Surrogate-model predictions

According to ML-HSE06, Lu on Hf's site next to interstitial N in monoclinic HfO2 (space group P21/c) (remark: shallow levels aren't counted) has a transition level above valence band (0/-1) of 2.83 eV.
According to ML-HSE06, a vacancy of Si next to interstitial vanadium (V, which isn't a vacancy) in alpha-quartz SiO2 (space group P3221) (remark: shallow levels aren't counted) has a transition level above valence band (0/-1) of 4.02 eV.
At the surrogate HSE06 level, a nearest-neighbor Crᵢ–Se_C pair in 4H-silicon carbide (remark: shallow levels aren't counted) shows a transition level above valence band (+1/0) of 2.61 eV.
According to estimated HSE06, Sc on Hf's site next to interstitial N in HfZrO4 (space group Pc) (an ordered alloy) (remark: shallow levels aren't counted) has a transition level above valence band (+2/+1) of 1.49 eV.
At the ML-predicted HSE06 level, a vacancy of O next to interstitial C in α-Al2O3 (space group R-3c) (remark: shallow levels aren't counted) shows a transition level above valence band (+1/0) of 4.22 eV.
At the ML-estimated HSE06 level, Re on Si's site next to Te on N's site in beta-Si3N4 (space group P63/m) (remark: shallow levels aren't counted) shows a transition level above valence band (0/-1) of 4.41 eV.
According to ML-estimated HSE06, K on Y's site next to Zr on Y's site in cubic Y2O3 (space group Ia-3) (remark: shallow levels aren't counted) has a transition level above valence band (+1/-1) of 0.99 eV.
According to ML-predicted HSE06, a nearest-neighbor Feᵢ–Ge_C pair in carbon (C) (space group Fd3̄m) (remark: shallow levels aren't counted) has a transition level above valence band (0/-1) of 4.38 eV.
According to estimated HSE06, a nearest-neighbor Feᵢ–Al_Zr pair in m-zirconium dioxide (remark: shallow levels aren't counted) has a transition level above valence band (+1/0) of 2.68 eV.
According to estimated HSE06, a nearest-neighbor Mnᵢ–La_Si pair in diamond cubic silicon (remark: shallow levels aren't counted) has a transition level above valence band (+2/+1) of 0.22 eV.
According to ML-estimated HSE06, a nearest-neighbor Se_O–N_O pair in wurtzite zinc oxide (remark: shallow levels aren't counted) has a transition level above valence band (+3/+1) of 0.48 eV.
According to ML-estimated HSE06, a nearest-neighbor Va_N–Hf_Ga pair in wurtzite gallium nitride (space group P6₃mc) (remark: shallow levels aren't counted) has a transition level above valence band (+2/+1) of 2.14 eV.
At the ML-HSE06 level, a nearest-neighbor Ti_B–C_B pair in cubic boron arsenide (remark: shallow levels aren't counted) shows a transition level above valence band (0/-1) of 1.69 eV.
According to ML-estimated HSE06, a nearest-neighbor Cuᵢ–Beᵢ pair in zinc-blende indium phosphide (space group F4̄3m) (remark: shallow levels aren't counted) has a transition level above valence band (+3/+1) of 0.88 eV.